Estimates, from a fitted model

Each compound, then its ML-estimated shear modulus G [gigapascals]
Gd₂BaAl₂O₇ = 94
V₂CS (P6₃/mmc) = 108
Ti₁.₀₂₆Nd₀.₀₅₄Ru₀.₉Cr₄.₀₂ = 93
VPb₂ = 26.1
La₆BaCd₂O₁₂ (P2₁/c) = 49.5
ReAl1.9F0.1 = 116
Cd₀.₉₇Ho₀.₀₃ = 23.5
In₀.₀₄Sn₀.₉₆ = 16.3
W₀.₉₆Sb₀.₀₄O₃ = 73
Sr₂MgSb₂ = 21.5
Nd2MgIn2S7 = 29.1
P₀.₇B₀.₃ (Cmce) = 60
PbCl₁.₉₂Br₀.₀₈ = 10.7
Fe₈B₇ = 140
MgCu₂V = 46.5
KCaF₃ (Pm3̄m) = 28.3
AlSiMo₀.₆W₀.₄ = 119
Ti₅Si₃B = 121
Ti₂Pd₆Mo = 80
BaSm₂Fe₂O₇ = 72
Ag₂CF₆ = 6.4
Ti3Si0.4Ge0.6C2 = 133
CrZrGaC = 93
K₂Li₃P₃O₁₀ = 23.3
ZnMoNi2Sb2 (F-43m) = 56
CeMo2 = 33.0
Ni2GeC = 75
InCo = 52
Nb2C = 111
AlMo₂C = 112
TaPd = 83
NbVRe (Im3̄m) = 93